Rough figures, taken from calculations and perturbed at random

Formula, System, Method, "E_b (C_O[+] + Lu_Hf[-] → (C_O-Lu_Hf)[0], isolated defects minus complex) [eV]"
monoclinic hafnia, C_O–Lu_Hf, approximate HSE06, 0.68